Compound	Space group	Theory	Electron effective mass [electron masses]
Al₂SnS₄	Fddd	ML-r2SCAN+rVV10	0.73
Ba₂CaI₆	P2₁/c	ML-r2SCAN+rVV10	1.13
CsRbCl6	P2/m	ML-r2SCAN+rVV10	2.8
Ca₂NiF₆	P3̄m1	ML-r2SCAN+U	22.4
CaH5Os2PdBr5	Pnma	ML-r2SCAN meta-GGA	3.1
Be₂I₃Cl	Cm	ML-r2SCAN+rVV10	0.86
Na₂LiAgN₄O₁₂	Cm	ML-r2SCAN meta-GGA	4.0
O₁₉H₃₀I₂N₅Rh	P1	ML-r2SCAN+rVV10	2.73
manganese orthotellurate	R3	ML-r2SCAN+U	0.39
Rb₂CuScBr₆	C2	ML-r2SCAN+rVV10	2.63
C6H11FO2	P21/c	ML-r2SCAN+rVV10	3.8
In3Bi2S5ICl3F	P1	ML-r2SCAN+rVV10	0.59